Estimates, from a fitted model

# ML-estimated Young's modulus [GPa]; ML-estimated highest phonon frequency [cm⁻¹]; ML-estimated Debye temperature [kelvins]; ML-estimated total thermal conductivity [W/mK]
strontium tantalum iron oxide SrTa2FeO7: 185, 876, 410, 2.0
intermetallic NiPd2Ga3: 152, 256, 317, 33
intermetallic VOs: 315, 177, 386, 30
V2Ti1.8Zr0.2C3N: 450, 750, 863, 21
tantalum zirconium carbide Ta0.99Zr0.01C0.98: 509, 593, 593, 56
triclinic calcium zirconium nitride Ca4ZrN4 (P-1): 119, 654, 468, 3.8
thulium zirconium carbide TmZr2C: 140, 466, 321, 18
titanium iron antimonide TiFeSb: 147, 277, 347, 12
silicon monotelluride (SiTe): 48.8, 359, 222, 3.9
intermetallic Sr0.9Ca0.1: 14.1, 122, 147, 23
intermetallic Mn2Rh: 189, 268, 384, 25
GaMn2B2: 226, 788, 564, 12
cubic intermetallic Cu9Sn4 (P-43m): 111, 218, 290, 80
Y5ClO7: 156, 619, 455, 4.8
vanadium chromium oxide V0.33Cr0.67O2: 243, 779, 638, 7.6
BaH2S2: 26.3, 2696, 203, 2.3